Estimates, from a fitted model

Each compound, then its ML-estimated direct bandgap [electron volts]
Ba2Ru2O7 is 0.71
La0.2Bi1.8S3 is 1.39
Yb3Cu3Sb4 is 0.49
Cs3DyAs2 is 1.52
Rb2AgBiBr5.64Cl0.36 is 2.68
ordered GeSe0.25S0.75 is 1.47
In3Ir3Se5 is 0.84
Mg0.3In6Te10Pb0.7 is 1.17
Ag2TbI5 is 2.57
Sn3Ag2Si2Se8 is 1.71
CsLaO2 is 4.45
Rb0.8K1.2PdC2 is 2.70
Cu3Ag2AsO6 is 1.64
HO2Sm is 5.47
Sr2TiZnO6 is 3.95
CdIn6Te10 [#154] is 1.25